Calculated results with some random noise added

approximate HSE06 run on MgO [Fm-3m], C_O-V_O pair, q = 0, rock-salt, unpaired electrons: 2 (remark: If the spin changes on the way, to 0 unpaired electrons, the barrier in r2SCAN could be as low as 3.45 eV; If the spin changes on the way, to 0 unpaired electrons, the barrier in HSE06 could be as low as 3.22 eV) finished: migration barrier (in all three dimensions) = 3.47 eV
approximate r2SCAN run on In2O3 [Ia-3], interstitial Ti with charge +4, bixbyite (remark: In r2SCAN a form with the displaced host atom further from the guest, or the host further rearranged, lies up to 0.2 eV below the lowest compact form) finished: migration barrier (in all three dimensions) = 1.15 eV
approximate HSE06 run on BN, interstitial Sn atoms [+2], zinc-blende finished: activation energy for migration (in all three dimensions) = 7.13 eV
approximate r2SCAN run on rutile TiO2, interstitial H, q = +1 (remark: The test that the top is a first-order saddle didn't settle) finished: energy barrier for diffusion (excluding formation) (along [0 0 1]) = 1.3 eV
approximate r2SCAN run on YF3 [Pnma], Fe interstitial carrying total charge +3, orthorhombic, unpaired electrons: 5 finished: migration energy (along [0 1 0]) = 1.72 eV
approximate r2SCAN run on HfO2 [Pca21], vacancy-mediated C diffusion, polar orthorhombic, on O's site, paired with a vacancy of O, charge 0 finished: migration barrier (along [0 0 1]) = 1.43 eV
approximate r2SCAN run on 3C-SiC, Ga interstitial with charge +3 finished: migration barrier (in all three dimensions) = 2.85 eV
approximate r2SCAN meta-GGA run on zinc-blende CdTe [No. 216], vanadium diffusing interstitially, 2+ charge state, unpaired electrons: 3 (remark: The search reached its limit of time before it had tried every likely hop, so a lower path is likelier than usual; By the program's test, r2SCAN's top is a crossing of two electronic states, and not a smooth saddle) finished: 3D migration energy barrier E_m = 0.48 eV
approximate r2SCAN run on zircon, ZrSiO4, +4 state of the Ti interstitial (remark: In r2SCAN a form with the displaced host atom further from the guest, or the host further rearranged, lies up to 0.6 eV below the lowest compact form) finished: migration barrier (along [0 0 1]) = 0.27 eV
approximate HSE06 run on HfZrO4, Ge interstitial with charge +4, ordered ferroelectric finished: long-range migration barrier (along [1 0 0]) = 2.38 eV
approximate HSE06 run on GeO2 [P42/mnm], La(i) carrying total charge +3, rutile (remark: r2SCAN's barrier changed by -0.31 eV from the smaller supercell to the larger, so it may not be converged in the cell's size; In r2SCAN a form with the displaced host atom further from the guest, or the host further rearranged, lies up to 0.1 eV below the lowest compact form) finished: diffusion barrier (in all three dimensions) = 2.06 eV
approximate r2SCAN run on Sc2O3 [Ia-3], Fe(i)^+1, bixbyite, unpaired electrons: 3 finished: hopping barrier for long-range diffusion (in all three dimensions) = 0.91 eV